Estimated by a model fitted to DFT

Compound  Theory  Remark  Result
spinel-structured zinc aluminate (001)–beryllium(0001) interface  ML-estimated r2SCAN+rVV10  this method failed a lab check: a work of adhesion's change between two substrates  separation work 0.93 J/m^2
P6/mmm NbB2(10-11) on Pm-3m AuZn(110)  ML-estimated r2SCAN+rVV10  -  ideal work of separation (W_sep) 2.44 J/m^2
Hf3AlN(021)/hexagonal gallium nitride (10-10)  ML-estimated r2SCAN+rVV10  this method failed a lab check: work of separation  ideal work of separation (W_sep) 3.22 J/m^2
LaGa2(0001)/KAs(010)  ML-estimated r2SCAN+rVV10  this method failed a lab check: work of separation  ideal work of separation (W_sep) 0.61 J/m^2
bcc tungsten(111)/Ti3InN(111)  ML-estimated r2SCAN+rVV10  -  ideal work of separation (W_sep) 4.16 J/m^2
antifluorite-structured sodium oxide (110)–rhodium(001) interface  ML-estimated r2SCAN+rVV10  this method failed a lab check: a work of adhesion's change between two substrates  separation work 1.61 J/m^2
barium bromide (001)/zinc diarsenide (100)  ML-estimated r2SCAN+rVV10  -  ideal work of separation (W_sep) 0.33 J/m^2
Nb3Si(100)/copper zinc germanium sulfide (001)  ML-estimated r2SCAN+rVV10  this method failed a lab check: work of separation  ideal work of separation (W_sep) 2.46 J/m^2